Machine-learning estimates for possibly hypothetical materials.

1. amorphous Y56Ti22Si13Zr9 oxide: ML-r2SCAN+rVV10 (remark: a learned potential made the glass) density 4.68 g/cm³
2. B14Co77Nb9 amorphous alloy: ML-DFT (r2SCAN) (remark: a learned potential made the glass) density 8.56 g/cm³
3. a-Mg48S23Se29: ML-r2SCAN+rVV10 (remark: a learned potential made the glass) density 3.30 g/cm³
4. a-Al0.63Ge0.21In0.09Zn0.07O1.57: ML-r2SCAN+rVV10 (remark: a learned potential made the glass) density 4.04 g/cm³
5. a-Si0.46Sr0.36Ca0.18O1.46: ML-r2SCAN+rVV10 (remark: a learned potential made the glass) density 3.44 g/cm³
6. Ni75Si14W11 amorphous alloy: ML-DFT (r2SCAN) (remark: a learned potential made the glass) density 10.06 g/cm³
7. a-Sn0.41Ga0.39In0.1Zr0.1O1.755: ML-r2SCAN+rVV10 (remark: a learned potential made the glass) density 6.08 g/cm³
8. amorphous As73Si18Ca9 oxide: ML-r2SCAN+rVV10 (remark: a learned potential made the glass) density 3.72 g/cm³
9. a-Si0.48Zr0.29Ca0.23O1.77: ML-r2SCAN+rVV10 (remark: a learned potential made the glass) density 3.40 g/cm³
10. a-Si0.81Sr0.09Ba0.06Zr0.04OxNy (N/(N+O) = 0.5): ML-r2SCAN+rVV10 (remark: a learned potential made the glass) density 3.27 g/cm³
11. a-Al0.5Si0.27Sc0.23OxNy (N/(N+O) = 0.49): ML-r2SCAN+rVV10 (remark: a learned potential made the glass) density 3.21 g/cm³
12. a-Si0.74B0.21Ta0.05O1.92: ML-r2SCAN+rVV10 (remark: a learned potential made the glass) density 2.40 g/cm³
13. a-Hf0.59Ti0.22Nb0.1La0.09O2.005: ML-r2SCAN+rVV10 (remark: a learned potential made the glass) density 7.53 g/cm³
14. a-Ge4Sb29Te67: ML-r2SCAN+rVV10 (remark: a learned potential made the glass) density 5.83 g/cm³
15. a-Se0.6S0.3Ag0.1: ML-r2SCAN+rVV10 (remark: a learned potential made the glass) density 4.19 g/cm³
16. amorphous Y81Ti10Si9 oxide: ML-r2SCAN+rVV10 (remark: a learned potential made the glass) density 4.87 g/cm³